Learned estimates of DFT results for possibly hypothetical materials.

We ran ML-r2SCAN+rVV10 with HSE06 band edges on R-3m NaYS2(0001) on R-3m RbHoO2(10-14) (remark: 4f levels left out) and found that its valence band discontinuity ΔE_v (positive if higher in NaYS2) is 0.3 eV.

When amorphous Hf15S51Se23Te11 is calculated with ML-r2SCAN+rVV10 (remark: a learned potential made the glass), the modulus of elasticity is 22 GPa.

We ran ML-r2SCAN+rVV10 on K2Se (Pnma, #62) and found that its shear modulus G is 8 GPa.

We ran ML-r2SCAN+rVV10 on 1L-TiS3/TaC (100) and found that its unrelaxed work of separation W_sep is 1.0 J m⁻².